Surrogate-model predictions

Within ML-estimated r²SCAN+rVV10, KLaTe2(0001) with a CuTe(001) overlayer (remark: this method failed a lab check: work of separation) is found to have a work of separation W_sep of 0.2 J/m².

Within ML-estimated r²SCAN+rVV10, R-3 CaSnO3(01-12) on P63/mmc WSe2(0001) is found to have a work of separation W_sep of 0.4 J/m².

Within ML-estimated r²SCAN+rVV10, Cu3TaSe4(100) with an AlB2-type YSi2(10-10) overlayer (remark: this method failed a lab check: work of separation) is found to have a work of separation W_sep of 1 J/m².

Pt(110) with a RuO2(101) overlayer was studied in ML-estimated r²SCAN+rVV10, where its work of separation W_sep equals 2.2 J/m².

TaBO4(100) with a Sc2O2S(0001) overlayer was studied in ML-estimated r²SCAN+rVV10, where its work of separation W_sep equals 1.3 J/m².

SrHBr(001) with a CdZnTe2(100) [zincblende (110)] overlayer was studied in ML-estimated r²SCAN+rVV10, where its work of separation W_sep equals 0.2 J/m².

AgScO2(01-12) with an OsSi(110) overlayer was studied in ML-estimated r²SCAN+rVV10, where its work of separation W_sep equals 1.6 J/m².

Within ML-estimated r²SCAN+rVV10, F-43m GaSb(110) on I4/mmm Ba2SnO4(001) is found to have a work of separation W_sep of 0.3 J/m².

Within ML-estimated r²SCAN+rVV10, Al(111) on Y-ended YB2(11−21) (aluminium diboride structure) (remark: this method has passed no lab check, and failed one on pairs that react) is found to have a work of separation W_sep of 1.9 J/m².

Ca4Sb2O(001) with a Mo3Si(100) overlayer was studied in ML-estimated r²SCAN+rVV10 (remark: this method failed a lab check: work of separation), where its work of separation W_sep equals 2 J/m².

Within ML-estimated r²SCAN+rVV10, Ti2N(111) with a ZrSiS(001) overlayer is found to have a work of separation W_sep of 2.3 J/m².

Cu(110) with a Lu(10-11) overlayer was studied in ML-estimated r²SCAN+rVV10, where its work of separation W_sep equals 3.4 J/m².